compound & symmetry & theory & phonon contribution to the Helmholtz free energy (T = 200 K) [meV/atom] \\
\hline
orthorhombic B$_7$F$_{29}$Na$_8$ & No. 62 & ML-r2SCAN meta-GGA & 61.2 \\
monoclinic C$_{13}$H$_{15}$N$_3$S & No. 9 & ML-r2SCAN meta-GGA & 201.0 \\
trigonal Ca$_3$Se$_2$Te & No. 164 & ML-r2SCAN+rVV10 & 0.8 \\
tetragonal N$_2$Ni$_2$Pt & No. 139 & ML-r2SCAN meta-GGA & 46.1 \\